Neural-network predictions for known or invented materials (not calculations).

When Mg2Pd2In [Immm] is calculated with ML-DFT (r2SCAN), the cohesive energy Ec is 3.36 eV/atom. We ran ML-DFT (r2SCAN) on cubic P3AlH3 [Pm-3n] and found that its cohesive energy Ec is 3.11 eV/atom. We ran ML-r2SCAN+rVV10 on LuAgS2 [P63/mmc] and found that its cohesive energy Ec is 4.96 eV/atom. When cubic Sc5TiRu6 [Fm-3m] is calculated with ML-DFT (r2SCAN), the cohesive energy Ec is 5.85 eV/atom. When tetragonal Hg2AlBi [I-42d] is calculated with ML-r2SCAN+rVV10, the cohesive energy Ec is 1.82 eV/atom. When orthorhombic Sc2B3N5 [Imm2] is calculated with ML-DFT (r2SCAN), the cohesive energy Ec is 6.47 eV/atom. We ran ML-DFT (r2SCAN) on tetragonal ThSn12 [I4/mmm] and found that its cohesive energy Ec is 3.44 eV/atom. We ran ML-r2SCAN+rVV10 on C8H12CuN6O6 [P-1] and found that its cohesive energy Ec is 4.60 eV/atom. We ran ML-r2SCAN+rVV10 on monoclinic Y6Ge2As3Te [C2/m] and found that its cohesive energy Ec is 5.33 eV/atom. We ran ML-DFT (r2SCAN) on hexagonal NiMoN2 [P-6m2] and found that its cohesive energy Ec is 5.29 eV/atom. When tetragonal PNi3Al4 [P4/mmm] is calculated with ML-DFT (r2SCAN), the cohesive energy Ec is 4.52 eV/atom. When cubic ScPtZnAl [F-43m] is calculated with ML-DFT (r2SCAN), the cohesive energy Ec is 4.55 eV/atom.